# Surrogate-model predictions for known or invented materials (not first-principles results)

amorphous SiTaSrON (21.2 at.% Si, 8.6 at.% Ta, 6.1 at.% Sr, 51.9 at.% O and 12.2 at.% N) / ML-DFT-r2SCAN (remark: a learned potential made the glass) / energy of formation: -2.6 eV per atom